Machine-learning estimates, not calculations

ML-predicted r2SCAN+rVV10 gives TiTc(100)/TiRu(100) a work per unit area to separate the interface into two free surfaces of 7.57 J m-2.
ML-predicted r2SCAN+rVV10 gives HoMg(110)/Lu$_{2}$WO$_{6}$(001) (remark: this method failed a lab check: work of separation) a work per unit area to separate the interface into two free surfaces of 2.79 J m-2.
ML-predicted r2SCAN+rVV10 predicts that NiTe$_{2}$(0001)/ZrRu(110) has a work per unit area to separate the interface into two free surfaces of 2.44 J m-2.
ML-predicted r2SCAN+rVV10 predicts that P-421c Pd4S(100) on Fm-3m Cu(111) has a work per unit area to separate the interface into two free surfaces of 3.32 J m-2.
ML-predicted r2SCAN+rVV10 predicts that TiAl$_{3}$(001)/TbZn(100) has a work per unit area to separate the interface into two free surfaces of 2.94 J m-2.
ML-predicted r2SCAN+rVV10 gives TbZn(110)/TlBr(110) (remark: this method failed a lab check: work of separation) a work per unit area to separate the interface into two free surfaces of 1.24 J m-2.
ML-predicted r2SCAN+rVV10 predicts that NiSi$_{2}$(111)/RbLuO$_{2}$(0001) (remark: this method failed a lab check: work of separation) has a work per unit area to separate the interface into two free surfaces of 0.56 J m-2.
ML-predicted r2SCAN+rVV10 predicts that WB(001)/SrTiO$_{3}$(100) (remark: this method failed a lab check: work of separation) has a work per unit area to separate the interface into two free surfaces of 1.46 J m-2.
ML-predicted r2SCAN+rVV10 gives body-centered cubic W(100)/Cu$_{2}$HgGeS$_{4}$(103) (remark: this method failed a lab check: work of separation) a work per unit area to separate the interface into two free surfaces of 3.16 J m-2.
ML-predicted r2SCAN+rVV10 predicts that rhombohedral MoS$_{2}$(0001)/SnS$_{2}$(0001) has a work per unit area to separate the interface into two free surfaces of 0.27 J m-2.
ML-predicted r2SCAN+rVV10 gives ScSb(100)/Ag$_{2}$ZnSnS$_{4}$(110) (remark: this method failed a lab check: work of separation) a work per unit area to separate the interface into two free surfaces of 0.73 J m-2.
ML-predicted r2SCAN+rVV10 predicts that Zr$_{3}$AlN(021)/TbZn(110) has a work per unit area to separate the interface into two free surfaces of 2.66 J m-2.
ML-predicted r2SCAN+rVV10 predicts that Fm-3m KCl(100) on Fdd2 Ba3P4(100) has a work per unit area to separate the interface into two free surfaces of 0.28 J m-2.
ML-predicted r2SCAN+rVV10 gives Fd-3m YPt2(111) on Fm-3m NaCl(100) (remark: this method failed a lab check: work of separation) a work per unit area to separate the interface into two free surfaces of 0.58 J m-2.
ML-predicted r2SCAN+rVV10 predicts that hexagonal Co(10-10)/Au(100) has a work per unit area to separate the interface into two free surfaces of 3.03 J m-2.
ML-predicted r2SCAN+rVV10 predicts that PdHg(111)/body-centered cubic W(110) has a work per unit area to separate the interface into two free surfaces of 3.48 J m-2.
ML-predicted r2SCAN+rVV10 gives a Tl(0001)/ZrO2-terminated BaZrO$_{3}$(001) stack (remark: this method failed a lab check: a work of adhesion's change between two substrates) a reversible work per unit area to separate the interface into two free surfaces of 0.59 J m-2.
ML-predicted r2SCAN+rVV10 gives HfSi$_{2}$(010)/W$_{2}$C(101) a work per unit area to separate the interface into two free surfaces of 4.89 J m-2.
ML-predicted r2SCAN+rVV10 predicts that Pm-3m NiAl(110) on P6/mmm SrPd5(10-10) has a work per unit area to separate the interface into two free surfaces of 3.56 J m-2.
ML-predicted r2SCAN+rVV10 predicts that an Al(111)/LaScO$_{3}$(001) stack (remark: this method failed a lab check: a work of adhesion's change between two substrates) has a reversible work per unit area to separate the interface into two free surfaces of 1.28 J m-2.
ML-predicted r2SCAN+rVV10 gives Ti$_{5}$Si$_{3}$(10-11)/ZrB$_{2}$(11-20) a work per unit area to separate the interface into two free surfaces of 3.99 J m-2.
ML-predicted r2SCAN+rVV10 predicts that hexagonal C(0001)/K(111) has a work per unit area to separate the interface into two free surfaces of 0.5 J m-2.
ML-predicted r2SCAN+rVV10 gives MgCl$_{2}$(0001)/V$_{2}$MoO$_{8}$(010) a work per unit area to separate the interface into two free surfaces of 0.18 J m-2.
ML-predicted r2SCAN+rVV10 gives Au(111)/Fe(110) a work per unit area to separate the interface into two free surfaces of 3.23 J m-2.